These notes report only estimates from a machine-learned model of what the named methods would give, not calculations or measurements. Some random noise has been added.

For a substitutional Mo atom paired with one Al atom in place of a host Si atom at nearest-neighbour distance in Si, we find the ML-predicted HSE06 neutral-pair binding energy (positive when the pair is more stable than its separate neutral parts) to be 0.2 eV.
Within the ML-predicted HSE06 approximation, the pair stabilization energy (energy saved by combining two neutral defects into a neutral complex) for a pair of adjacent defects in zinc-blende GaSb comprising a single Ga vacancy and In substituting for Ga takes the value about 0.6 eV.
With exchange and correlation described by ML-predicted r2SCAN, the interface segregation energy (referenced to the dopant inside the semiconductor, negative if the best interface site attracts it) for the N_Si substitutional defect in the interfacial region of TiSi/SiGe(001) (remark: an idealized interface) is -2.6 eV.
In the case of substitutional Nb on the Al site paired with an interstitial Cl atom at nearest-neighbour distance in zinc-blende AlAs (remark: all defects neutral), the pair binding energy from ML-predicted HSE06 is about 2.46 eV.
The bulk-to-interface segregation energy that ML-predicted r2SCAN assigns to O at an interstitial site where Lu3Si5 meets Ge(110) (remark: an idealized interface) is -4.0 eV.
When the Hf-on-W substitution paired with a single Se vacancy at nearest-neighbour distance in monolayer WSe2 (remark: all defects neutral) is treated with ML-predicted HSE06, the defect-defect binding energy is about 0.75 eV.
Property: neutral-pair binding energy; system: SiC (P63mc) with the Zn_i defect sitting right next to the Hf_Si substitutional defect; ML-predicted HSE06 value: 0.5 eV.
The entry for the Hf3Si2/Si(001) interface with one C atom in place of a host Si atom (remark: an idealized interface) records the ML-predicted r2SCAN interface segregation energy as -0.9 eV.
